{"formula": "KZnGaP2", "sg": "I-4m2", "case": "neutral K vacancy, K-rich", "xc": "ML-DFT (r2SCAN)", "E_form [eV]": 2.3}
{"formula": "calcium", "sg": "Fm-3m", "case": "neutral monovacancy, Ca-rich", "xc": "ML-DFT (r2SCAN)", "E_form [eV]": 1.2}
{"formula": "Ba2CdTeO6", "sg": "C2/c", "case": "neutral O vacancy, O-rich", "xc": "ML-DFT (r2SCAN)", "E_form [eV]": 3.1}
{"formula": "Ba5Ga6O14", "sg": "Cmc21", "case": "neutral O vacancy defect, O-rich", "xc": "ML-DFT (r2SCAN)", "E_form [eV]": 4.1}
{"formula": "LaHfSn", "sg": "P4/nmm", "case": "neutral Hf vacancy defect, Hf-rich", "xc": "ML-DFT (r2SCAN)", "E_form [eV]": 2.0}
{"formula": "Li3IrP", "sg": "Cmcm", "case": "neutral P vacancy defect, P-rich", "xc": "ML-DFT (r2SCAN)", "E_form [eV]": 3.4}
{"formula": "LaAuNi4", "sg": "Cmmm", "case": "neutral La vacancy defect, La-rich", "xc": "ML-DFT (r2SCAN)", "E_form [eV]": 4.8}
{"formula": "MgTi2N3", "sg": "Fddd", "case": "neutral N vacancy, N-rich", "xc": "ML-DFT (r2SCAN)", "E_form [eV]": 3.1}
{"formula": "K9Rb3La9Sc3Te4Se20", "sg": "C2/m", "case": "neutral Se vacancy defect, Se-rich", "xc": "ML-DFT (r2SCAN)", "E_form [eV]": 4.7}
{"formula": "CaYSbO", "sg": "C2", "case": "neutral O vacancy defect, O-rich", "xc": "ML-DFT (r2SCAN)", "E_form [eV]": 6.8}
{"formula": "NaCl-type indium monotelluride", "case": "neutral Te vacancy defect, Te-rich", "xc": "ML-r2SCAN+rVV10", "E_form [eV]": 1.4}
{"formula": "Sr3MgZn2", "sg": "P4/mmm", "case": "neutral Sr vacancy, Sr-rich", "xc": "ML-DFT (r2SCAN)", "E_form [eV]": 1.6}
{"formula": "GeTe2O8", "sg": "C2/m", "case": "neutral Te vacancy defect, Te-rich", "xc": "ML-DFT (r2SCAN)", "E_form [eV]": 9.0}
{"formula": "KAsP2", "sg": "R-3m", "case": "neutral P vacancy defect, P-rich", "xc": "ML-r2SCAN+rVV10", "E_form [eV]": 0.9}
{"formula": "SiAs2Se4", "sg": "R-3m", "case": "neutral Se vacancy defect, Se-rich", "xc": "ML-DFT (r2SCAN)", "E_form [eV]": 1.1}
{"formula": "ZnFeRh4S8", "sg": "F-43m", "case": "neutral Fe vacancy defect, Fe-rich", "xc": "ML-DFT (r2SCAN)", "E_form [eV]": 1.4}
{"formula": "CuOsO3", "sg": "F-43m", "case": "neutral O vacancy defect, O-rich", "xc": "ML-DFT (r2SCAN)", "E_form [eV]": 3.2}
{"formula": "Hf3Pd2RuGaSn2", "sg": "P3m1", "case": "neutral Ru vacancy, Ru-rich", "xc": "ML-DFT (r2SCAN)", "E_form [eV]": 2.4}
{"formula": "RaCo2F6", "sg": "P-31m", "case": "neutral Co vacancy defect, Co-rich", "xc": "ML-r2SCAN+U", "E_form [eV]": 4.5}
{"formula": "Sr7CaPd2O12", "sg": "R32", "case": "neutral Sr vacancy, Sr-rich", "xc": "ML-DFT (r2SCAN)", "E_form [eV]": 7.8}
{"formula": "BaHf2O5", "sg": "Cmcm", "case": "neutral Ba vacancy defect, Ba-rich", "xc": "ML-DFT (r2SCAN)", "E_form [eV]": 9.2}
{"formula": "MgSc2S4", "sg": "C2/m", "case": "neutral S vacancy, S-rich", "xc": "ML-DFT (r2SCAN)", "E_form [eV]": 4.2}
{"formula": "Tl3HgO4", "sg": "Pm-3m", "case": "neutral O vacancy defect, O-rich", "xc": "ML-DFT (r2SCAN)", "E_form [eV]": 0.7}
{"formula": "ordered ScIn0.25Ga0.75S", "sg": "P4/nmm", "case": "neutral Sc vacancy defect, Sc-rich", "xc": "ML-DFT (r2SCAN)", "E_form [eV]": 2.9}
{"formula": "Ca3Al2Sn2", "sg": "Immm", "case": "neutral Ca vacancy defect, Ca-rich", "xc": "ML-DFT (r2SCAN)", "E_form [eV]": 2.2}
{"formula": "Os2GaC", "sg": "P63/mmc", "case": "neutral Os vacancy defect, Os-rich", "xc": "ML-DFT (r2SCAN)", "E_form [eV]": 0.5}
{"formula": "Nb4NiBi2", "sg": "I4/mcm", "case": "neutral Bi vacancy defect, Bi-rich", "xc": "ML-r2SCAN+rVV10", "E_form [eV]": 3.0}
{"formula": "CuSiAsS", "sg": "Pmn21", "case": "neutral S vacancy defect, S-rich", "xc": "ML-r2SCAN+rVV10", "E_form [eV]": 2.8}
{"formula": "NaBr·H2O", "sg": "Pmma", "case": "neutral Na vacancy defect, Na-rich", "xc": "ML-DFT (r2SCAN)", "E_form [eV]": 4.8}
{"formula": "Ti7SrGa8", "sg": "Fm-3m", "case": "neutral Ti vacancy defect, Ti-rich", "xc": "ML-DFT (r2SCAN)", "E_form [eV]": 0.8}
{"formula": "ordered Ge0.5Si0.5Se2", "sg": "P21/c", "case": "neutral Se vacancy defect, Se-rich", "xc": "ML-r2SCAN+rVV10", "E_form [eV]": 1.4}
{"formula": "Li7AlNb2O10", "sg": "P2/c", "case": "neutral O vacancy defect, O-rich", "xc": "ML-r2SCAN+U", "E_form [eV]": 6.4}